ML-r2SCAN with HSE06 band edges predicts that the interface between PdCoO₂ and diamond (100) (remark: this method failed a lab check) has a ΦBn of 3.54 eV.

ML-r2SCAN with HSE06 band edges gives the interface between Zr₃Fe and AlSb (110) (remark: this method failed a lab check) a ΦBn of 0.74 eV.

ML-r2SCAN with HSE06 band edges gives the interface between Pd₂Ga and BP (001) (remark: this method failed a lab check) a ΦBn of 1.38 eV.

ML-r2SCAN with HSE06 band edges predicts that the interface between ErSi and F-terminated diamond (100) (remark: this method failed a lab check; 4f levels left out) has a ΦBn of 0.43 eV.

ML-r2SCAN with HSE06 band edges predicts that the interface between La₃Se₄ and β-Ga₂O₃ (001) (remark: this method failed a lab check) has a ΦBn of -0.11 eV.

ML-r2SCAN with HSE06 band edges gives Mo3Os on Ge(001) (remark: this method failed a lab check) a ΦBn of 0.60 eV.

ML-r2SCAN with HSE06 band edges gives ZrPt3 on c-BN(001) (remark: this method failed a lab check) a ΦBn of 3.56 eV.

ML-r2SCAN with HSE06 band edges predicts that the interface between LaRh₃ and F-terminated diamond (100) (remark: this method failed a lab check) has a ΦBn of 0.51 eV.

ML-r2SCAN with HSE06 band edges predicts that the interface between Mg and c-BN (110) (remark: this method failed a lab check) has a ΦBn of 2.49 eV.

ML-r2SCAN with HSE06 band edges predicts that the interface between ScPd and ZnTe (001) (remark: this method failed a lab check) has a ΦBn of 0.90 eV.

ML-r2SCAN with HSE06 band edges gives the interface between ScAu and 3C-SiC (110) (remark: this method failed a lab check) a ΦBn of 0.59 eV.

ML-r2SCAN with HSE06 band edges predicts that the interface between Ti₂N and GaN (0001) (remark: this method failed a lab check) has a ΦBn of 0.71 eV.

ML-r2SCAN with HSE06 band edges predicts that the interface between Zr₃Fe and Si (111), with Sb segregated at the interface (remark: this method failed a lab check) has a ΦBn of 0.30 eV.

ML-r2SCAN with HSE06 band edges predicts that the interface between PtIn₂ and Ge (100) (remark: this method failed a lab check) has a ΦBn of 0.69 eV.

ML-r2SCAN with HSE06 band edges gives the interface between MgB₂ and Si (100), with Li segregated at the interface (remark: this method failed a lab check) a ΦBn of 0.35 eV.

ML-r2SCAN with HSE06 band edges predicts that the interface between HfSi and CdS (10-10) (remark: this method failed a lab check) has a ΦBn of 0.10 eV.

ML-r2SCAN with HSE06 band edges predicts that LaH2 on GaAs(110) (remark: this method failed a lab check) has a ΦBn of 0.46 eV.

ML-r2SCAN with HSE06 band edges predicts that ZrPd3 on ZnTe(110) (remark: this method failed a lab check) has a ΦBn of 1.05 eV.

ML-r2SCAN with HSE06 band edges gives the interface between BaSi₆ and BeTe (001) (remark: this method failed a lab check) a ΦBn of 1.48 eV.

ML-r2SCAN with HSE06 band edges predicts that the interface between Rh₂Si and ZnO (0001) (remark: this method failed a lab check) has a ΦBn of -0.45 eV.

ML-r2SCAN with HSE06 band edges gives the interface between Yb and 4H-SiC (000-1) (remark: this method failed a lab check) a ΦBn of 2.25 eV.

ML-r2SCAN with HSE06 band edges gives Y2Au on 4H-SiC(000-1) (remark: this method failed a lab check) a ΦBn of 1.88 eV.

ML-r2SCAN with HSE06 band edges gives the interface between TaC and diamond (100) (remark: this method failed a lab check) a ΦBn of 4.28 eV.

ML-r2SCAN with HSE06 band edges predicts that the interface between Mg₂La and CdSe (0001) (remark: this method failed a lab check) has a ΦBn of -0.58 eV.